To the reader: each result here is what a machine-learned model estimates the named functional would give, not a calculation or measurement. Some random noise has been added.

The complex binding energy (sum of the two neutral formation energies minus that of the neutral pair) for an interstitial Mo atom as a nearest neighbour of Nb occupying one Zn site in zinc-blende ZnSe, according to ML-predicted HSE06, is 2.0 eV.
Within ML-predicted HSE06, the interstitial detachment energy (cost of moving the added interstitial far from the cluster, all species neutral) for the Ga4V complex in Si (Fd-3m) after capturing an extra Fe atom between lattice sites comes to 1.4 eV.
[ML-predicted r2SCAN] The relaxed adhesion energy (work per area to split the interface, minimized over which surface keeps the impurity) for Au(111)/TiSi2(010) (C49 structure) with 2/3 ML of Ti between film and substrate (remark: not checked against measurements) is 3.0 J/m².
Checked the ML-predicted r2SCAN+rVV10 work of separation (relaxed, with the impurity staying on whichever surface gives the lower energy) for an overlayer of Rh(111) on SiO2(101) (α-cristobalite structure) with F impurities at 3.7e14 cm⁻² at the buried interface (remark: this method failed a lab check: a work of adhesion's change between two substrates) and got 0.7 J/m2.
